These calculated values have been blurred a little, so none is exact

{"compound": "wurtzite GaN", "space_group": "P63mc", "system": "Ca_Ga-Li_Ga pair", "method": "approximate HSE06", "binding energy when E_F lies at mid-gap [eV]": -0.54}
{"compound": "4H-carborundum", "system": "complex of a substitutional vanadium impurity at the Si site and a substitutional Cl impurity at the C site", "method": "approximate HSE06", "binding energy E_b (isolated defects minus complex) for Fermi level at the valence band maximum [eV]": -0.12}
{"compound": "SiGe, ordered as zinc blende (the real alloy is random)", "system": "vacant Si site adjacent to the B-on-Si substitution", "method": "approximate HSE06", "remark": "B_Si–v_Si(-3) can rearrange into a lower defect; B_Si–v_Si can rearrange into a lower defect; B_Si(-1) can rearrange into a lower defect", "energy lowering upon pairing, B_Si(-1) + v_Si(-2) → B_Si–v_Si(-3) [eV]": -0.46}
{"compound": "C", "space_group": "Fd-3m", "system": "P in place of one C atom beside an As atom occupying a C site", "method": "approximate HSE06", "remark": "As_C–P_C(0) has rearranged away from the named sites; the host may rearrange around As_C–P_C(0)", "binding energy for all-neutral constituents [eV]": 1.47}
{"compound": "bixbyite In2O3", "space_group": "Ia-3", "system": "1NN complex of substitutional Mo on the In site with a single F interstitial", "method": "approximate HSE06", "remark": "F_i can rearrange into a lower defect", "neutral complex dissociation energy [eV]": 2.63}
{"compound": "zinc-blende InP", "system": "complex of a C_P substitution and a C_P substitution", "method": "approximate HSE06", "energy released by the reaction C_P(-1) + C_P(-1) → C_P–C_P(-2) [eV]": -0.09}
{"compound": "diamond-cubic Ge", "system": "first-neighbour pair formed by S substituting for Ge and the B_Ge substitutional defect", "method": "approximate HSE06", "binding energy (positive if they attract) (between neutral defects) [eV]": 1.15}
{"compound": "HfSiO4", "space_group": "I41/amd", "system": "nearest-neighbour configuration of the H_i defect and P occupying one Si site", "method": "approximate HSE06", "remark": "the host may rearrange around P_Si–H_i(-6); some electrons of P_Si–H_i(-6) may be the host's own; P_Si–H_i(-6) may not be converged; some electrons of P_Si(-5) may be the host's own; P_Si(-5) may not be converged", "complex binding energy with E_F at the conduction band's bottom [eV]": -0.29}
{"compound": "monoclinic HfO2", "space_group": "P21/c", "system": "Nb at a site normally held by Hf with a vacant Hf site as its nearest neighbour", "method": "approximate HSE06", "remark": "Nb_Hf–v_Hf(-4) may not be converged; Nb_Hf–v_Hf can rearrange into a lower defect; v_Hf(-4) may not be converged", "defect-pair binding energy for Nb_Hf(0) + v_Hf(-4) → Nb_Hf–v_Hf(-4) [eV]": 0.66}
{"compound": "hexagonal La2O3", "system": "substitutional germanium on the lanthanum sublattice paired with silicon substituting for lanthanum", "method": "approximate HSE06", "neutral binding energy [eV]": 2.87}
{"compound": "theta-Al2O3", "system": "N_O substitutional defect in the first coordination shell of a vacancy left by a missing O atom", "method": "approximate HSE06", "binding energy (attraction positive) for N_O(+1) + v_O(+2) → N_O–v_O(+3) [eV]": -0.87}
{"compound": "wurtzite ZnO", "system": "one S atom in place of a host O atom in the first coordination shell of Cu at a site normally held by Zn", "method": "approximate HSE06", "remark": "Cu_Zn–S_O can rearrange into a lower defect", "binding energy (Fermi level at the conduction band's bottom) [eV]": 0.61}
{"compound": "sinoite (Si2N2O)", "system": "single N vacancy as a nearest neighbour of Al occupying one Si site", "method": "approximate HSE06", "remark": "Al_Si–v_N(+2) can rearrange into a lower defect; Al_Si–v_N can rearrange into a lower defect; v_N(+3) can rearrange into a lower defect; v_N can rearrange into a lower defect", "binding energy of the pair in charge state +2 [eV]": 2.5}
{"compound": "tungstenite (WS2)", "space_group": "P63/mmc", "system": "Cl_S-V_S pair", "method": "approximate HSE06", "pair binding energy for a Fermi level at mid-gap [eV]": 0.42}
{"compound": "crystalline InGaZnO4, with Ga and Zn ordered in rows", "system": "first-neighbour pair formed by substitutional Al on the Ga site and the F_i defect", "method": "approximate HSE06", "remark": "Al_Ga–F_i can rearrange into a lower defect; F_i can rearrange into a lower defect", "neutral-state association energy [eV]": 0.14}
{"compound": "monoclinic ZrO2", "system": "complex of Ca substituting for Zr and La in place of one Zr atom", "method": "approximate HSE06", "remark": "the host may rearrange around Ca_Zr–La_Zr(+2); the host may rearrange around Ca_Zr(0); the host may rearrange around La_Zr(+2)", "binding energy evaluated at the host's own trapped hole's level [eV]": 1.04}
{"compound": "tetragonal rutile SnO2", "system": "complex of a Ga atom occupying a Sn site and a vacant O site", "method": "approximate HSE06", "complex binding energy with E_F at the valence band's top [eV]": 0.21}
{"compound": "CaF2", "space_group": "Fm-3m", "system": "H interstitial and a single H interstitial on neighbouring sites", "method": "approximate HSE06", "energy lowering upon pairing, H_i(+1) + H_i(+1) → H_i–H_i(+2) [eV]": -0.32}
{"compound": "beta-Ga2O3", "system": "Be on Ga's site next to N on O's site", "method": "approximate HSE06", "complex binding energy, Be_Ga(-1) + N_O(0) → Be_Ga–N_O(-1) [eV]": 0.01}
{"compound": "zinc-blende BAs", "system": "C-on-As substitution paired with a vacant As site at nearest-neighbour distance", "method": "approximate HSE06", "remark": "C_As–v_As(-1) can rearrange into a lower defect; v_As(0) can rearrange into a lower defect", "binding energy (positive if they attract) (C_As(-1) + v_As(0) → C_As–v_As(-1)) [eV]": 0.53}
{"compound": "zinc-blende ZnSe", "system": "nearest-neighbor pair of N substituting for Se and N in place of one Se atom", "method": "approximate HSE06", "binding energy of the neutral pair [eV]": 0.52}
{"compound": "B1 MgO", "system": "nearest-neighbour configuration of Ti at a site normally held by Mg and one Li atom in place of a host Mg atom", "method": "approximate HSE06", "binding energy (Fermi level at the conduction band's bottom) [eV]": -0.23}
{"compound": "HfZrO4", "space_group": "Pc", "system": "W in place of one Hf atom paired with a H_i interstitial, an ordered alloy", "method": "approximate HSE06", "pair binding energy at total charge -2 [eV]": -0.06}
{"compound": "tetragonal SrTiO3", "system": "Na atom occupying a Sr site beside a Na atom occupying a Sr site", "method": "approximate HSE06", "remark": "sensitive to the host's soft mode; the perfect host can distort, which the reference lacks; the host may rearrange around Na_Sr–Na_Sr(0)", "neutral-state association energy [eV]": 0.56}
{"compound": "α-quartz GeO2", "space_group": "P3121", "system": "N_O-N_O complex", "method": "approximate HSE06", "fixed-charge binding energy for N_O(0) + N_O(+1) → N_O–N_O(+1) [eV]": 3.06}
{"compound": "wurtzite AlN", "system": "C_N-Sc_Al complex", "method": "approximate HSE06", "binding energy of the neutral pair [eV]": 0.99}
{"compound": "anatase TiO2", "system": "Al substituting for Ti paired with a F_O substitution", "method": "approximate HSE06", "neutral-state association energy [eV]": 3.64}
{"compound": "In0.5Ga0.5As, with In and Ga in alternate (001) planes (the real alloy is mostly random)", "system": "Si substituting for Ga as a nearest neighbour of one C atom in place of a host As atom", "method": "approximate HSE06", "remark": "C_As–Si_Ga(0) can rearrange into a lower defect", "neutral binding energy [eV]": 1.36}
{"compound": "α-quartz SiO2", "system": "nitrogen atom occupying an oxygen site next to substitutional zirconium on the silicon sublattice", "method": "approximate HSE06", "binding energy (positive if they attract) (N_O(+1) + Zr_Si(0) + h⁺ → N_O–Zr_Si(+2)) [eV]": 1.49}
{"compound": "zinc-blende GaAs", "system": "Ga-on-As substitution in the first coordination shell of substitutional Mg on the Ga site", "method": "approximate HSE06", "binding energy when E_F lies at the valence band's top [eV]": 0.92}
{"compound": "cuprite Cu2O", "system": "Zn substituting for Cu paired with an extra H atom between lattice sites at nearest-neighbour distance", "method": "approximate HSE06", "binding energy of the pair in charge state 0 [eV]": 1.28}